Formula  Space group  System  Method  Work function [eV]
Fe5(PO4)4  P-1  (001) surface  ML-DFT-r2SCAN  5.47